Approximate values from a learned model for known or invented materials (not calculations).

According to ML-r2SCAN+rVV10, CsK$_{2}$TeI (Cmcm, #63) has a hole mass (along c) of 2.73 m_e.
According to ML-r²SCAN, CaAlO(BO$_{3}$) (Ccc2, #37) has a hole mass (along c) of 7.8 m_e.
At the ML-r²SCAN level, FrCsK$_{2}$Sb$_{2}$F$_{10}$ (P$\bar{1}$, #2) shows a hole mass (along c) of 8.1 m_e.
At the ML-r²SCAN level, Y$_{2}$Si$_{3}$Te$_{9}$Se$_{3}$ (Pnma, #62) shows a hole mass (along c) of 2.62 m_e.